crystal  space group  case  functional  remark  result
LiY₂InCu₆Si₂Se₁₂  P4₂/m  -  ML-r2SCAN meta-GGA  -  electron effective mass m* 0.47 m0
Na₄Fe₆MoIr₂O₁₇  P-1  -  ML-r2SCAN meta-GGA  -  effective hole mass 6.5 m0
Mg₂In₆Sn  Fmmm  (111) surface plane  ML-r²SCAN+rVV10  -  surface energy γ 0.58 J/m^2
CaSnO₃/SrTiO₃ grown on KNb₀.₅Sb₀.₅O₃(001)  -  -  an ML model of a dielectric-dependent hybrid with spin–orbit coupling  this method failed a lab check  valence-band offset (CaSnO₃ minus SrTiO₃) -1.09 eV